Approximate values from a learned model for materials that may not exist.

We ran ML-r2SCAN meta-GGA on amorphous Al$_{38.3}$Mg$_{3.3}$O$_{53.7}$N$_{4.7}$ (remark: a learned potential made the glass) and found that its DC dielectric constant is 8.7. We ran ML-r2SCAN meta-GGA on amorphous Si$_{34.9}$Al$_{2.2}$O$_{42.1}$N$_{20.7}$ (remark: a learned potential made the glass) and found that its DC dielectric constant is 5.46. When amorphous As29Se41S30 is calculated with ML-r2SCAN meta-GGA (remark: a learned potential made the glass), the DC dielectric constant is 9.0. We ran ML-r2SCAN meta-GGA on amorphous Y-doped Ta$_2$O$_5$ (21 cation % Y) (remark: a learned potential made the glass) and found that its DC dielectric constant is 18.6. When amorphous Nb50Ti43Y7 oxide is calculated with ML-r2SCAN meta-GGA (remark: a learned potential made the glass), the DC dielectric constant is 27.0. We ran ML-r2SCAN meta-GGA on amorphous Si53P24B23 oxide (remark: a learned potential made the glass) and found that its DC dielectric constant is 3.97. We ran ML-r2SCAN meta-GGA on amorphous La54Pb35Hf11 oxide (remark: a learned potential made the glass) and found that its DC dielectric constant is 22.8. When amorphous Si72Mg28 oxynitride with 39% N is calculated with ML-r2SCAN meta-GGA (remark: a learned potential made the glass), the DC dielectric constant is 7.6. When amorphous Ga-La-Zr-Si-O (cation ratio Ga:La:Zr:Si = 51:37:7:5) is calculated with ML-r2SCAN meta-GGA (remark: a learned potential made the glass), the DC dielectric constant is 16.9. We ran ML-r2SCAN meta-GGA on amorphous Ta-Al-Y-O (cation ratio Ta:Al:Y = 61:28:11) (remark: a learned potential made the glass) and found that its DC dielectric constant is 15.0. When amorphous In47Si45Zr8 oxynitride with 10% N is calculated with ML-r2SCAN meta-GGA (remark: a learned potential made the glass), the DC dielectric constant is 11.3. We ran ML-r2SCAN meta-GGA on amorphous calcium-nitrogen-hydrogen (44 at.% Ca, 45 at.% N and 11 at.% H, mass density 2.417 g cm⁻³) (remark: a learned potential made the glass) and found that its DC dielectric constant is 14.0. We ran ML-r2SCAN meta-GGA on amorphous In-W-Hf-O (cation ratio In:W:Hf = 67:23:10) (remark: a learned potential made the glass) and found that its DC dielectric constant is 16.6. When amorphous germanium-arsenic-selenium (17 at.% Ge, 11 at.% As and 72 at.% Se) is calculated with ML-r2SCAN meta-GGA (remark: a learned potential made the glass), the DC dielectric constant is 8.4. We ran ML-r2SCAN meta-GGA on amorphous La60W27Ga10Ge3 oxide (remark: a learned potential made the glass) and found that its DC dielectric constant is 18.9. We ran ML-r2SCAN meta-GGA on amorphous Na53Ni22Zr15La10 oxide (remark: a learned potential made the glass) and found that its DC dielectric constant is 13.2. We ran ML-r2SCAN meta-GGA on amorphous Si$_{0.466}$C$_{0.534}$:H (27 at.% H, mass density 2.307 g cm⁻³) (remark: a learned potential made the glass) and found that its DC dielectric constant is 8.2. When amorphous Hf-Si-Ta-O (cation ratio Hf:Si:Ta = 50:39:11) is calculated with ML-r2SCAN meta-GGA (remark: a learned potential made the glass), the DC dielectric constant is 10.8. When amorphous Al-K-Ge-O (cation ratio Al:K:Ge = 75:15:10) is calculated with ML-r2SCAN meta-GGA (remark: a learned potential made the glass), the DC dielectric constant is 7.9. When amorphous Zn87C13 oxide is calculated with ML-r2SCAN meta-GGA (remark: a learned potential made the glass), the DC dielectric constant is 11.7. When amorphous germanium-tellurium-selenium (30 at.% Ge, 25 at.% Te and 45 at.% Se) is calculated with ML-r2SCAN meta-GGA (remark: a learned potential made the glass), the DC dielectric constant is 12.4. We ran ML-r2SCAN meta-GGA on amorphous tantalum-arsenic-selenium (35 at.% Ta, 13 at.% As and 52 at.% Se) (remark: a learned potential made the glass) and found that its DC dielectric constant is 16.7. When amorphous Si53Hf27B20 oxynitride with 9% N is calculated with ML-r2SCAN meta-GGA (remark: a learned potential made the glass), the DC dielectric constant is 6.83. When amorphous B$_{34.2}$Ca$_{14}$O$_{24.9}$N$_{26.9}$ is calculated with ML-r2SCAN meta-GGA (remark: a learned potential made the glass), the DC dielectric constant is 8.3.